Estimates, from a fitted model

For each compound: ML-estimated energy gap [eV]; ML-estimated Debye temperature [K]; ML-estimated volume per atom [Å³/atom]; ML-estimated shear modulus μ [GPa]; ML-estimated static dielectric constant
NaNi0.03I0.97: 5.17 160 34 8.5 7.1
Sb4Bi2Se9: 0.91 170 27 16.0 95
Li0.94Na0.06H: 5.60 850 9.1 32.5 12.1
Bi4Ge0.48Si2.52O12: 4.30 360 14.3 47.9 17.4
Hg0.8Zn0.2S: 1.10 180 24 18.4 17.7
Sr2YNbTe6: 0.50 180 32 19.6 21.2
Li0.99Tl0.01InSe2: 2.70 220 26 14.6 8.5
KInCl4: 4.79 160 30 5.8 6.1
AsSBr: 2.40 160 26 9.3 18.6
CdIn2Ge0.8Sn0.2S6: 2.61 230 24 17.9 11.1
K0.25Na0.75BaB5O9: 4.48 400 11.9 24.2 6.5
GdFe1.98Ru0.02BiO6: 1.90 380 12.1 64 44.4
CsHgCl0.19Br2.81: 2.74 130 36 9.6 12.8
K2BaSe2: 3.20 190 36 12.2 8.5
BaSn1.4Ge0.6S3: 2.11 200 27 16.7 18.2
Sr7Co3Bi4Se16: 0.88 200 27 21.1 24.6
Cu3Bi(PO4)3: 2.56 410 11.7 41.1 10.1
SrSiMoS0.1O4.9: 1.33 470 13.0 57 12.4
Rb2Ge3MoO10: 3.38 360 15.5 32.8 10.6
CsSm2Ag3O5: 2.93 240 18.4 26.9 13.0
HgFBr: 2.97 140 21 11.8 15.5
RbGaSe2: 2.71 170 30 11.4 8.3
Ba2NiTeP4O16: 4.05 400 13.2 38.0 8.0
Zn2Si: 0.90 410 17.4 51 20.3